Approximate values: calculated results with some random noise added.

For reference, the approximate r2SCAN ΔE_m for 3D migration for interstitial vanadium diffusion in tetragonal SrTiO3 (STO) (I4/mcm, tetragonal, 5+ charge state) is 2.6 eV.
The approximate HSE06 + SOC VBO (first layer − the second layer) for the Al0.375In0.625As/InP0.75As0.25 interface on a (001) In0.625Al0.375As substrate is 0.21 eV.
The pairing energy for neutral pair from neutral constituents (positive if bound) for a complex of Sn incorporated on the Hf sublattice and Ti incorporated on the Hf sublattice in monoclinic hafnia, according to approximate HSE06, is about 0.2 eV.
As for a crystalline Pt3Mo/amorphous Al2O3 gate stack, with 4.5 O/nm² at the interface (remark: a learned potential made the glass), the work of separation with slabs frozen at the interface geometry with approximate r2SCAN comes out at about 2.7 J m-2.
Entry for the Si0.375Ge0.53125Sn0.09375/Sn0.03125Ge0.96875 interface on a (001) Ge substrate: approximate HSE06 + SOC CBO (second layer − the first layer) = about 0.12 eV.
For the segregation energy E_seg from the GaN interior of F as an interstitial at the interface of Al0.25Ga0.75N on GaN(0001) (0.95×10¹⁴ per cm²), approximate r2SCAN yields about -0.16 eV.
Checked the approximate r2SCAN segregation energy E_seg from the In0.5Ga0.5P interior for the In0.5Al0.5P/In0.5Ga0.5P(001) heterojunction with an interfacial Cu interstitial (incorporated dose: 0.78x10^14 at/cm2) and got about -0.1 eV.
The approximate r2SCAN result for the (0/−1) CTL above the VBM of a complex of S incorporated on the O sublattice and Zr incorporated on the Si sublattice in quartz (silicon dioxide) (P3_221) is 6.11 eV.
The (−1/−2) CTL above the VBM for a complex of N incorporated on the O sublattice and Na incorporated on the Zn sublattice in ZnO (zinc(II) oxide) (remark: at or just beyond a band edge in HSE06), according to approximate HSE06, is about 2.3 eV.
Within approximate r2SCAN, the metastable (0/−1) CTL above the VBM for Mg on Zr's site next to Ta on Zr's site in monoclinic ZrO2 (P21/c) comes to about 0.4 eV.
As for a complex of F incorporated on the C sublattice and Mg incorporated on the Si sublattice in 4H-silicon carbide (P6_3mc), the metastable (0/−1) CTL below the CBM with approximate HSE06 comes out at 1.3 eV.
The value we adopt for the approximate HSE06 + SOC VBO (first layer − the second layer) of the AlAs/Ga0.625In0.375P interface on a (110) GaAs substrate is about 0.00 eV.
In approximate r²SCAN+rVV10 with HSE06 band edges, the Schottky barrier height for electrons associated with MnO (100) [Fm-3m] covered by TaB2 (10-12) [P6/mmm] (remark: this method failed a lab check: a barrier's change between two metals on one substrate) is about 1.2 eV.
The approximate HSE06 prediction for the ΔE_m for 3D migration of diffusion of Si-site B via Si vacancies in Si (silicon) (1- charge state, unpaired electrons: 2) is 1.91 eV.
The table lists the approximate HSE06 metastable (+4/+3) CTL below the CBM for N on O's site next to Ti on Hf's site in HfZrO4 (Pc, an ordered alloy) as about 4.59 eV.
Note on Ru migration by the interstitial mechanism in InGaAs2 (P-4m2, ordered zinc-blende, charge +2) (remark: At the highest saddle the closed shell isn't the lowest electronic state; If the spin changes on the way, to 2 unpaired electrons, the barrier in r2SCAN could be as low as 0.74 eV; If the spin changes on the way, to 2 unpaired electrons, the barrier in HSE06 could be as low as 0.81 eV): migration energy in the (0 0 1) plane with approximate HSE06 is 0.9 eV.
